Rough figures, taken from calculations and perturbed at random

approximate HSE06 hybrid DFT predicts that C on O's site next to Mg on Hf's site in HfO2 [Pca21] has an Eb (Fermi level in the middle of the gap, positive if bound) of 2.72 eV. approximate HSE06 hybrid DFT gives N on O's site next to a vacancy of O in α-Al2O3 [R-3c] (remark: at or just beyond a band edge in HSE06) a (−/3−) transition level above the valence band of 8.39 eV.